Surrogate-model predictions

With estimated HSE06, we obtain for the first-neighbour pair formed by Br on the O sublattice and substitutional Zr on the Sc site in cubic Sc2O3 [Ia-3] (remark: shallow levels aren't counted) a transition level below conduction band (+2/0) of 1.08 eV.

With ML-predicted HSE06, we obtain for Bi replacing a Ge atom next to a Li_i interstitial in germanium a pair binding energy at total charge +2 of -0.28 eV.

With ML-predicted HSE06, we obtain for Si on Zr's site next to interstitial Cr in HfZrO4 [Pc] (an ordered alloy) (remark: shallow levels aren't counted) a thermodynamic 0/-1 level above the valence band of 4.79 eV.

Calculations on I on As's site next to a vacancy of As in zinc-blende GaAs with ML-HSE06 (remark: shallow levels aren't counted) yield a location of ε(+3/+1) above the valence band edge of 0.2 eV.